These calculated values have been blurred a little, so none is exact

Calculations on a substitutional sulfur impurity at the oxygen site adjacent to a substitutional chlorine impurity at the oxygen site (S_{O}–Cl_{O}) in β-gallium(III) oxide with approximate hybrid DFT (HSE06) (remark: Cl_O–S_O(+5) may not be converged) yield a transition level above valence band (+5/+3) of 1.13 eV.
Calculations on a substitutional scandium impurity at the zirconium site adjacent to a substitutional carbon impurity at the oxygen site (Sc_{Zr}–C_{O}) in baddeleyite (zirconium dioxide) with approximate hybrid DFT (HSE06) (remark: C_O–Sc_Zr(+3) has rearranged away from the named sites) yield a transition level above valence band (+5/+3) of 3.19 eV.
Calculations on C on N's site next to Sc on Al's site in wurtzite AlN (space group P63mc) with approximate hybrid DFT (HSE06) (remark: C_N–Sc_Al(+4) may not be converged) yield a transition level above valence band (+4/+3) of 0.21 eV.
Calculations on a vacant carbon site adjacent to a substitutional oxygen impurity at the carbon site (Vac_{C}–O_{C}) in 3C-silicon carbide (space group No. 216) with approximate hybrid DFT (HSE06) yield a transition level above valence band (+2/+1) of 0.73 eV.
Calculations on S on O's site next to Ti on Hf's site in monoclinic HfO2 (space group P21/c) with approximate hybrid DFT (HSE06) yield a transition level above valence band (+2/0) of 2.32 eV.
Calculations on a substitutional niobium impurity at the tin site adjacent to a substitutional aluminum impurity at the tin site (Nb_{Sn}–Al_{Sn}) in rutile stannic oxide with approximate hybrid DFT (HSE06) yield a transition level above valence band (+1/0) of -0.12 eV.
Calculations on a substitutional carbon impurity at the nitrogen site adjacent to a substitutional arsenic impurity at the nitrogen site (C_{N}–As_{N}) in alpha-gallium(III) nitride with approximate hybrid DFT (HSE06) yield a transition level above valence band (+1/0) of 1.31 eV.
With approximate hybrid DFT (HSE06), we obtain for Cl on O's site next to N on O's site in alpha-Al2O3 (space group R-3c) a transition level above valence band (+2/+1) of 1.43 eV.